Approximate values: calculated results with some random noise added.

For reference, the approximate HSE06 metastable E_CBM - E(0/-) for N-site O in beta-Si3N4 (P63/m) (remark: the host may rearrange around O_N(-1)) is about 1.7 eV.
In approximate HSE06, the metastable E_CBM - E(0/-) associated with a F interstitial complexed with O-site N in monoclinic HfO2 (P21/c) (remark: N_O–F_i(0) can rearrange into a lower defect; N_O–F_i can rearrange into a lower defect) is 2.79 eV.
The approximate HSE06 functional places the metastable E_CBM - E(0/-) for C on O's site next to Cl on O's site in beta-Ga2O3 (C2/m) at about 1.33 eV.
What does approximate HSE06 give for the metastable E_CBM - E(0/-) of F-site O complexed with Ca-site La in CaF2 (Fm-3m)? 0.31 eV.
[approximate HSE06] The metastable E_CBM - E(+/0) for a H interstitial complexed with La-site Zr in hexagonal La2O3 (P-3m1) is about 2.98 eV.
The entry for interstitial N next to interstitial N in 4H-SiC (P63mc) (remark: the host may rearrange around N_i–N_i(+2)) records the approximate HSE06 metastable E_CBM - E(2+/+) as about 1.0 eV.
Approximate HSE06 predicts the metastable E_CBM - E(2+/+) for an O monovacancy complexed with O-site F in romarchite (SnO) to be about 0.82 eV.
Next is a H interstitial complexed with C-site B in 4H-SiC, where approximate HSE06 puts the metastable E_CBM - E(-/2-) at about 1.4 eV.
Result for a Zn monovacancy complexed with In-site Sn in InGaZnO4 (P2/m, modeled as an ordered alloy) (remark: the host may rearrange around Sn_In–v_Zn(+1); Sn_In–v_Zn can rearrange into a lower defect), approximate HSE06 level, metastable E_CBM - E(+/0): about 2.28 eV.
We consider O-site F complexed with O-site C in c-In2O3, for which the approximate HSE06 metastable E_CBM - E(0/-) is about 0.30 eV.
Approximate HSE06 predicts the metastable E_CBM - E(2+/+) for a P monovacancy complexed with P-site N in InP to be about 1.58 eV.
Next is a F interstitial complexed with Hf-site In in monoclinic HfO2 (P21/c) (remark: In_Hf–F_i can rearrange into a lower defect), where approximate HSE06 puts the metastable E_CBM - E(-/2-) at 4.11 eV.
For a system consisting of Ti on Si's site next to a vacancy of Si in β-Si3N4 (P63/m) (remark: Ti_Si–v_Si(-4) may not be converged; Ti_Si–v_Si can rearrange into a lower defect), the approximate HSE06 metastable E_CBM - E(3-/4-) is 3.1 eV.
Approximate HSE06 puts the metastable E_CBM - E(+/0) for an O interstitial complexed with a H interstitial in monoclinic ZrO2 (P21/c) at about 2.40 eV.
The approximate HSE06 data give the metastable E_CBM - E(3+/2+) for a H interstitial complexed with O-site N in m-ZrO2 as about 4.3 eV.
